compound  space group  system  method  remark  result
(20-1) Ti2NiSn2 surface  #12  -  ML-RPBE  -  energy of adsorption of HCOO (GGA-RPBE) -2.08 eV
1L-SnO supported on PdBi2  -  -  ML-r2SCAN+rVV10  -  ideal work of separation (unrelaxed) 0.25 J/m^2
NH4VBP2O8(OH)  P21/c  -  ML-r2SCAN+U  -  shear modulus G 34.3 GPa
Ba2TcPuO6  I4/m  -  ML-r2SCAN+U  -  average electron effective mass 6.2 m0
amorphous In82Ge18 oxide  -  -  ML-r2SCAN  a learned potential made the glass  dielectric constant κ (static) 14.9
Zr(0001) bonded to LiF(110) (rock salt type)  -  -  ML-r2SCAN+rVV10  this method failed a lab check  ideal work of separation 0.88 J/m^2
HoTl(111) grown on YRh2(111)  -  -  ML-r2SCAN+rVV10  this method failed a lab check  ideal work of separation 3.37 J/m^2
a-BPSe (atomic ratio B:P:Se = 12:49:39)  -  -  ML-r2SCAN  a learned potential made the glass; the modulus is about 15% above a fully relaxed glass's  elastic modulus 22.3 GPa
(101) RbCd3V3O11 surface  #14  from the bulk band edges  ML-r2SCAN  -  E_vac − E_VBM 6.86 eV
a-Hf–Ta–La–O (17.4 at.% Hf, 10.6 at.% Ta, 4.2 at.% La and 67.7 at.% O)  -  -  ML-r2SCAN+rVV10  a learned potential made the glass  formation energy per atom (E_form) -3.52 eV atom⁻¹
ZnTe/In0.375Ga0.625As0.8125Sb0.1875 heterojunction, pseudomorphic on GaSb(001)  -  -  ML-HSE06+SOC  this method failed a lab check  VBM of the first layer relative to the second layer -0.40 eV
(110) Cr3Ag2AsBr3O12 surface  #2  from the bulk band edges  ML-r2SCAN  -  E_vac − E_VBM 5.95 eV